Output of a DFT surrogate.

According to ML-DFT-HSE06, the orthorhombic La$_2$PtO$_2$S$_3$ (010) surface (space group C222$_1$, orthorhombic) (from the bulk band edges) has an ionization potential of 6.29 eV.
At the ML model of a learned potential level, a-Si$_{0.61}$Sc$_{0.22}$Mg$_{0.17}$O$_{1.72}$ shows a density of 2.64 g/cm³.